Machine-learning estimates, not calculations

Formula & Space group & System & Functional & Pairing energy (energy cost of separating the pair) for $\mathrm{Al_{Hf}}^{0}$ + $\mathrm{K_{Hf}}^{0}$ -> ($\mathrm{Al_{Hf}}$–$\mathrm{K_{Hf}}$)$^{0}$ [eV] \\
\hline
o-hafnium oxide & Pca2$_{1}$ & K-for-Hf substitution neighboring an Al-for-Hf substitution ($\mathrm{K_{Hf}}$–$\mathrm{Al_{Hf}}$) & ML-predicted HSE06 hybrid DFT & 1.86 \\